These calculated values have been blurred a little, so none is exact.

For the n-type Schottky barrier height for Ni(001) on Nb2O5(100) (B-type pentoxide structure), the approximate r²SCAN+rVV10 with HSE06 band edges value is 0.19 eV.
For reference, the approximate r²SCAN (2+/+) level relative to the valence band maximum for a complex of an O vacancy and a Sc atom occupying a Zr lattice site in monoclinic ZrO2 (P21/c) is -0.61 eV.
Q: What is the approximate HSE06 (2-/3-) level relative to the valence band maximum for a complex of a N vacancy and a C atom occupying a N lattice site in wurtzite AlN (remark: at or just beyond a band edge in HSE06)? A: about 5.7 eV.
Within the approximate HSE06 approximation, the complex binding energy (neutral pair from neutral constituents, positive = bound) for a complex of an O self-interstitial and a Si atom occupying an In lattice site in bixbyite In2O3 takes the value 1.3 eV.
Approximate r²SCAN+rVV10 with HSE06 band edges predicts the CBO (B2O3 relative to MoS2) for P3121 B2O3(01-11) on R3m MoS2(0001) to be about 3.19 eV.
According to approximate HSE06 with spin–orbit coupling, the VBO (In0.6875Ga0.3125As0.8125Sb0.1875 relative to InAs0.875Sb0.125) for the In0.6875Ga0.3125As0.8125Sb0.1875/InSb0.125As0.875 interface, coherently strained to (001)-oriented GaSb equals about 0.0 eV.
Within the approximate HSE06 with spin–orbit coupling approximation, the change in electron Schottky barrier height for sample 4 of the Si/amorphous Hf0.50Si0.50 junction with Si replaced by B at site 1 of the film (neighbour shell of 3 Hf and 3 Si) takes the value about -0.03 eV.
Result for a solid solution of cobalt in platinum at a temperature of 850 K, approximate r²SCAN level, Gibbs energy of GB segregation: 0.38 eV.
According to approximate r²SCAN, the energy of the lowest-lying structure found with net charge +2 and pair distance 4.14 Å, referenced to the closest pair for Cl on Se's site next to Re on W's site in 2H-WSe2 (P63/mmc) equals -0.49 eV.
When a complex of a Zr atom occupying an Al lattice site and a Si atom occupying an Al lattice site in 2H-AlN is treated with approximate HSE06, the complex binding energy (neutral pair from neutral constituents, positive = bound) is 1.21 eV.
Evaluating the CBO (InAs relative to GaSb) for the interface of InAs grown on (001) GaSb with approximate HSE06 gives -1.1 eV.
Within the approximate r²SCAN+rVV10 approximation, the interface separation energy for tetragonal Cu2HgGeS4(001) with a CsCl-type PrCd(100) overlayer (remark: this method failed a lab check: work of separation) takes the value 3.6 J m-2.
We report the approximate r²SCAN interface segregation energy with respect to a bulk-like site in Si0.75Ge0.25 for a substitutional Zn impurity (Ge or Si site) at the Si0.75Ge0.25-on-Si(001) interface (0.84 × 10¹⁴ atoms per square centimeter) (remark: the alloy is an ordered stand-in) as about 0.03 eV.
At the approximate r²SCAN+rVV10 with HSE06 band edges level, the VBO (ZnS relative to AlGa3N4) for a cubic ZnS(100)/monoclinic AlGa3N4(010) [wurtzite (11-20)] junction is about -0.1 eV.
Property: Gibbs energy of GB segregation; system: a solid solution of bismuth in titanium at a temperature of 450 K; approximate r²SCAN value: about -0.43 eV.
For reference, the approximate r²SCAN E_bind of the vacancy-impurity complex (attractive if > 0) for Pd migration by the vacancy mechanism in Ti (P63/mmc, hcp, on Ti's site, paired with a vacancy of Ti) is 0.1 eV.
Method: approximate r²SCAN; property: (+/0) level relative to the valence band maximum; structure: vanadium (V, which isn't a vacancy) on Si's site next to interstitial F in 4H-SiC (P63mc); value: -0.14 eV.
The CBO (Ca2SiO4 relative to CuBSe2) for Pnma Ca2SiO4(010) on I-42d CuBSe2(101), according to approximate r²SCAN+rVV10 with HSE06 band edges, is about -0.20 eV.
